Machine-learning estimates, not calculations

Within ML-predicted r2SCAN+rVV10, Pm-3m TaIr3(100) with an I4/mmm WSi2(110) overlayer is found to have a work of separation of 5.5 J/m2. I4/mmm NbPd3(101) with an I4/m Ti5Te4(110) overlayer was studied in ML-predicted r2SCAN+rVV10, where its work of separation equals 2.2 J/m2.